{"compound": "La3LuO6", "space_group": "P321", "method": "ML-GW (G0W0 from r²SCAN)", "predicted E_gap [eV]": 5.77}